Formula	Method	Remark	Young modulus [GPa]
amorphous Mg63B33Y4 oxynitride with 82% N	ML-r²SCAN+rVV10	a learned potential made the glass	115
melt-quenched amorphous Hf–La–O–N (29.5 at.% Hf, 9.3 at.% La, 38 at.% O and 23.3 at.% N)	ML-r²SCAN+rVV10	a learned potential made the glass	131
melt-quenched amorphous GaSbSe (atomic ratio Ga:Sb:Se = 27:9:64)	ML-r²SCAN+rVV10	a learned potential made the glass	27
melt-quenched amorphous Si<sub>22.2</sub>Ca<sub>10.2</sub>B<sub>5.3</sub>O<sub>62.4</sub>	ML-r²SCAN+rVV10	a learned potential made the glass	61